Crystal	Symmetry	System	Method	Remark	Result
CaMgSi₂O₆	C2/c	P on the Si site (P_{Si}), in the growth limit that most favours this defect	ML-r2SCAN with HSE06 band edges	further charges may be stable	formation energy with Fermi level in mid gap 0.45 eV
BaGe₄O₉	P6̄c2	Sb on the Ge site (Sb_{Ge}), in the growth limit that most favours this defect	ML-r2SCAN with HSE06 band edges	further charges may be stable	formation energy with Fermi level in mid gap 0.05 eV
BaBe₂As₂	I4/mmm	Tm on the Ba site (Tm_{Ba}), in the growth limit that most favours this defect	ML-r2SCAN with HSE06 band edges	further charges may be stable	formation energy with Fermi level in mid gap 1.42 eV
TbTaO4	C2/c	Pr on Tb's site, in the growth that favours it most	ML-r2SCAN with HSE06 band edges	further charges may be stable	formation energy with Fermi level in mid gap 0.17 eV
Ge₁₇Se₂	P3̄m1	Sb on the Se site (Sb_{Se}), in the growth limit that most favours this defect	ML-r2SCAN+rVV10 with HSE06 band edges	further charges may be stable	formation energy with Fermi level in mid gap 0.41 eV
Ba₃Ga₂WO₉	P4/mmm	Zn on the Ga site (Zn_{Ga})	an ML model of the study of a defect (r2SCAN, against HSE06's band edges, with one trapped carrier's self-interaction removed)	further charges may be stable	defect's formation energy in mid-gap, under the growth that favours it 0.28 eV
NaInO2	R-3m	interstitial H	an ML model of the study of a defect (r2SCAN, against HSE06's band edges)	further charges may be stable	defect's formation energy in mid-gap, under the growth that favours it 0.28 eV
GaAs	F4̄3m	C on the As site (C_{As}), in the growth limit that most favours this defect	ML-r2SCAN with HSE06 band edges	further charges may be stable	formation energy with Fermi level in mid gap 1.46 eV
Rb₄ThMo₄O₁₆	C2/c	vanadium on the O site, in the growth limit that most favours this defect	ML-r2SCAN with HSE06 band edges	further charges may be stable	formation energy with Fermi level in mid gap 3.17 eV
Na₂S	Fm3̄m	Se on the S site (Se_{S}), in the growth limit that most favours this defect	ML-r2SCAN+rVV10 with HSE06 band edges	further charges may be stable	formation energy with Fermi level in mid gap -0.02 eV
Ba₂GeSb₄S₁₀	P4₂/mbc	As on the Ge site (As_{Ge}), in the growth limit that most favours this defect	ML-r2SCAN+rVV10 with HSE06 band edges	further charges may be stable	formation energy with Fermi level in mid gap 0.49 eV
Ga₇Se₁₀	R32	Cl on the Se site (Cl_{Se}), in the growth limit that most favours this defect	ML-r2SCAN+rVV10 with HSE06 band edges	further charges may be stable	formation energy with Fermi level in mid gap 0.73 eV